Rough figures, taken from calculations and perturbed at random.

The approximate HSE value of the (-/0) level's depth below the conduction band minimum for Hf on Ge's site next to Y on Ge's site in alpha-quartz GeO2 (P3121) (remark: Hf_Ge–Y_Ge(0) is lower with its parts further apart; Hf_Ge–Y_Ge(-1) is lower with its parts further apart) is 2.67 eV.
Property: lowest energy found at a separation of 4.52 Å relative to the nearest-neighbor pair (charge state 0); system: a defect pair of F on the O site and Sc on the Hf site in monoclinic hafnium(IV) oxide (P2₁/c); approximate r²SCAN value: 0.23 eV.
This section concerns H hopping between interstitial positions in anatase titanium(IV) oxide (q = +1), whose migration barrier within the (0 0 1) plane in approximate HSE is about 0.37 eV.
The predicted association energy for Cl_O⁰ + Ta_Zr⁰ → (Cl_O–Ta_Zr)⁰ (energy released on pairing) for Cl on O's site next to Ta on Zr's site in monoclinic ZrO2 (P21/c), using approximate HSE, is about 0.73 eV.
For a defect pair of La on the Zr site and a H interstitial defect in zirconium(IV) silicate (I4₁/amd), the approximate HSE (0/2+) level's depth below the conduction band minimum is about 6.53 eV.
The association energy for neutral defects (energy released on pairing) obtained with approximate HSE for a defect pair of O on the N site and Zr on the Al site in aluminium nitride is about 1.73 eV.
With the approximate PBE0 functional, the (2-/0) level relative to the valence band maximum for Sr on the Hf site in ferroelectric orthorhombic hafnium(IV) oxide works out to 1.87 eV.
The short answer is that the approximate HSE association energy for Si_C⁺ + Si_C⁺ → (Si_C–Si_C)²⁺ (energy released on pairing) for Si on C's site next to Si on C's site in 4H-SiC (P63mc) is about 1.6 eV.
As for S_Ge or S_Si at the Ge/Si₀.₂₅Ge₀.₇₅(001) heterointerface (2D concentration of 1.59×10¹⁴ atoms per cm²) (remark: the alloy is an ordered stand-in), the energy difference ΔE for Ge-site substitution in the first Si₀.₂₅Ge₀.₇₅ atomic layer, measured from the main interface site with approximate r²SCAN comes out at about 0.07 eV.
We consider manganese phosphorus trisulfide (001) (C2/m) with a zirconium ditelluride (0001) (P-3m1) overlayer (remark: this method failed a lab check: work of separation), for which the approximate r2SCAN+rVV10 interfacial work of separation is about 0.7 J m⁻².
This section concerns CdI2 on MoSSe, whose conduction band offset Ec(CdI₂) − Ec(MoSSe) in approximate r2SCAN+rVV10 with HSE06 band edges is -0.1 eV.
We report the approximate HSE (-/0) level relative to the valence band maximum for Be on Si's site next to N on C's site in 4H-SiC (P63mc) as about 0.78 eV.
Estimated energy to transfer the dopant from the GaSb interior to the interface for the Sc-on-Ga substitutional defect at the interface of InAs on (001)-oriented GaSb (2D concentration of 1.33×10¹⁴ atoms per cm²) (approximate r²SCAN): about -0.09 eV.
